Estimates, from a fitted model

ML-estimated band gap [electron-volts]:
SI4 is 1.62
O0.06S0.94Te2 is 1.02
Ca2GdClO4 is 3.26
BiZn2SCl5 is 3.17
Sn0.87Ca0.13S is 1.22
Cs2AgBiBr3.2I2.8 is 2.08
Sn0.9Ge0.1Se is 0.84
RuSe1.5S0.5 is 1.01
K2Sb0.2P0.8Au is 1.25
Ho0.95Tb0.05N is 1.77
PbMo0.77W0.23O4 is 3.43
BiS0.91Se0.09I (Pnma) is 1.52
GdCaO2I is 4.92
gadolinium disulfide is 1.95
Pr1.85Ce0.15O3 is 4.14
K0.5Cs1.5ReCl6 is 2.15
Cd12Si17B8O58 is 5.35
SnMnAg2Se4 is 1.28
Zr0.94Ta1.06N3.03O0.12 is 1.72
Hg5Yb6Se2S12 is 1.83
In1.8Cu0.14Se2.86 is 1.33
CdK6I8 is 4.39
EuSeI is 1.55
MgCl1.9F0.1 is 7.60
YCa2Rb2I3Cl6 is 4.98
BaLi4(DyO3)2 is 5.35
tin sesquiselenide is 0.78
TiGeNi0.03Pt0.97 is 1.32
Ge2As2Se3S2 is 1.79
Ba4Si3S9Cl2 is 3.81
Cs0.35Rb0.65SnI3 is 1.47
Rb0.89Cs0.11PbI3 is 1.97